Machine-learning estimates, not calculations

At the ML-r2SCAN+rVV10 level, TiH2(101)/BaNb4O6(001) shows a W_sep of 1.27 J m⁻².

According to ML-r2SCAN+rVV10, SrO(100)/CaTiO3(001) has a W_sep of 0.69 J m⁻².

According to ML-r2SCAN+rVV10, Fm-3m La(100) on I-42d CuBSe2(110) (remark: this method failed a lab check: work of separation) has a W_sep of 1.66 J m⁻².

At the ML-r2SCAN+rVV10 level, Co2MnSi(110)/Ho(10-10) shows a W_sep of 3.36 J m⁻².

According to ML-r2SCAN+rVV10, V3B2(100)/Rb2P3(001) (remark: this method failed a lab check: work of separation) has a W_sep of 0.74 J m⁻².

According to ML-r2SCAN+rVV10, WSi2(001)/HfSiO4(101) (remark: this method failed a lab check: work of separation) has a W_sep of 1.32 J m⁻².

At the ML-r2SCAN+rVV10 level, the interface between Ce(111) and MoO2(100) (remark: this method has passed no lab check, and failed one on pairs that react) shows a W_sep of 2.93 J m⁻².

According to ML-r2SCAN+rVV10, CoB(210)/KO(110) (remark: this method failed a lab check: work of separation) has a W_sep of 1.14 J m⁻².

According to ML-r2SCAN+rVV10, NiTe2(0001)/Co2MnAl(111) has a W_sep of 2.84 J m⁻².

According to ML-r2SCAN+rVV10, CuAu3(100)/Hf3AlN(001) has a W_sep of 3.72 J m⁻².

At the ML-r2SCAN+rVV10 level, Pnnm Pd2B(101) on Pnma LaBO3(100) (remark: this method failed a lab check: work of separation) shows a W_sep of 0.84 J m⁻².

At the ML-r2SCAN+rVV10 level, Ti2GaN(0001)/MoO3(100) (remark: this method failed a lab check: work of separation) shows a W_sep of 4.85 J m⁻².

According to ML-r2SCAN+rVV10, ScRh3(111)/NbSi2(0001) has a W_sep of 4.84 J m⁻².

At the ML-r2SCAN+rVV10 level, Re(10-11)/PtGe(001) shows a W_sep of 3.73 J m⁻².

At the ML-r2SCAN+rVV10 level, Pd(111)/Pt2Si(101) shows a W_sep of 3.12 J m⁻².

At the ML-r2SCAN+rVV10 level, IrGe4(10-11)/BP(100) (remark: this method failed a lab check: work of separation) shows a W_sep of 2.72 J m⁻².

According to ML-r2SCAN+rVV10, Pm-3m PrHg(110) on Fm-3m InTe(110) has a W_sep of 1.53 J m⁻².

At the ML-r2SCAN+rVV10 level, TiAl(101)/Pd2Si(0001) shows a W_sep of 3.41 J m⁻².

At the ML-r2SCAN+rVV10 level, SrPd5(10-10)/PdCu3(111) shows a W_sep of 3.33 J m⁻².

According to ML-r2SCAN+rVV10, MoGe2(001)/IrGe4(0001) has a W_sep of 2.96 J m⁻².

At the ML-r2SCAN+rVV10 level, TaSi2(0001)/MgB2(10-11) shows a W_sep of 2.92 J m⁻².

According to ML-r2SCAN+rVV10, Pmmn CuTe(001) on P4/mcc TaTe4(100) has a W_sep of 0.25 J m⁻².

At the ML-r2SCAN+rVV10 level, hexagonal MoS2(0001)/Bi2GeO5(110) shows a W_sep of 0.25 J m⁻².

According to ML-r2SCAN+rVV10, Pd2Ge(10-10)/P(010) (remark: this method failed a lab check: work of separation) has a W_sep of 1.33 J m⁻².